Estimates for ideal, clean interfaces

pyrite-type platinum diarsenide (100)/tetragonal cadmium tin phosphide (100) by estimated r²SCAN+rVV10 => work of separation 1.26 J/m²
nickel(111)–orthorhombic perovskite-type lanthanum gallate (010) interface by estimated r²SCAN+rVV10 (remark: this method failed a lab check: a work of adhesion's change between two substrates) => work of separation 2.22 J/m²
tetragonal FeNi(001)/fcc copper(111) by estimated r²SCAN+rVV10 => work of separation 3.24 J/m²
Fd-3m TiW(111) [bcc (111)] on Pm-3m PaIr3(110) by estimated r²SCAN+rVV10 => work of separation 6.34 J/m²
I4/mmm MoSi2(110) on C2/m Hf2Te(001) by estimated r²SCAN+rVV10 => work of separation 1.79 J/m²
orthorhombic hafnium monosilicide (210)/hexagonal Nb3Se4(10-10) by estimated r²SCAN+rVV10 => work of separation 1.48 J/m²
fcc platinum(111)/hexagonal molybdenum mononitride (10-10) by estimated r²SCAN+rVV10 => work of separation 3.38 J/m²
Fm-3m Ir(110) on Fm-3m Cs2PbCl6(110) by estimated r²SCAN+rVV10 (remark: this method failed a lab check: work of separation) => work of separation 1.41 J/m²
cubic YIr2(111)/cubic CoGa(111) by estimated r²SCAN+rVV10 => work of separation 3.58 J/m²
tetragonal tribarium silicate (110)/rhombohedral calcium hexafluoroplatinate (01-12) by estimated r²SCAN+rVV10 => work of separation 1.27 J/m²
zinc(0001)–wurtzite-type aluminum nitride (11−20) interface by estimated r²SCAN+rVV10 (remark: this method failed its lab check) => work of separation 1.27 J/m²
osmium(0001)–paratellurite-type tellurium dioxide (101) interface by estimated r²SCAN+rVV10 (remark: this method failed a lab check: a work of adhesion's change between two substrates) => work of separation 1.13 J/m²
P-6m2 MoC(10-10) on P4/mmm NbIr(100) by estimated r²SCAN+rVV10 => work of separation 5.5 J/m²
P4/nmm CaHI(001) on P-4m2 Si3Ge(210) [diamond structure (310)] by estimated r²SCAN+rVV10 => work of separation 0.22 J/m²
hexagonal chromium aluminum carbide (0001)/hexagonal potassium arsenide (10-10) by estimated r²SCAN+rVV10 (remark: this method failed a lab check: work of separation) => work of separation 0.92 J/m²
hexagonal dysprosium(0001)/cubic ZrMo2(111) by estimated r²SCAN+rVV10 => work of separation 3.76 J/m²